Estimates, from a fitted model

# ML-estimated stiffness coefficient C33 [GPa]
VCd2 130
Tb2Be 80
Be6Ge3Mo2P4O28 130
Cs0.04Pd0.96O2 220
chlorine azide (space group I4/mcm) 18
NaNdSe2 61
YbFe2B2N (space group I4/mmm) 300
Li2Ru0.9Pt0.1F6 90
Sr2SiH3CO7 100
F2 (space group P63/mmc) 11
selenium monoxide 80
molybdenum monocarbide (space group P-6m2) 900
LaInS3 110
NiBrF 37
Mg0.99Zn0.01O2H2 52
AlTl6Si3F21 46
AlCo3 270
NbP0.9Si0.1 310
MgAs2 90
Re0.94Ru0.06 670
Sr0.8Mg0.2ClH 58
Cs2SrNiF6 90
Pr3Lu3WO11 260